# Properties predicted by machine learning for known or invented materials (not simulated directly)

crystal, space group, method, bulk elastic modulus [GPa]
NiScAl, P4mm, ML-r2SCAN meta-GGA, 109
CoCrIr4, P4/mmm, ML-r2SCAN meta-GGA, 296
ordered Hf0.25Zr0.75MgSb2, P3m1, ML-r2SCAN+rVV10, 64
Bi2NiF8, C2/m, ML-r2SCAN+U, 68
Ga2S3, Cc, ML-r2SCAN+rVV10, 40.4
ordered Ba0.5Sr0.5MgBr4, I-4, ML-r2SCAN meta-GGA, 24.0
AgBiSBr2, Cmcm, ML-r2SCAN+rVV10, 41.9
Sr2LuNbO6, Fm-3m, ML-DFT-LDA, 166
Ca9AcY9Sn15, Pmm2, ML-r2SCAN meta-GGA, 51.2
LiMnSnO4, Imma, ML-r2SCAN+U, 114
Ca2TiO4, I4/mmm, ML-r2SCAN+U+rVV10, 161
Ga7CuGe8, Pm-3m, ML-r2SCAN meta-GGA, 67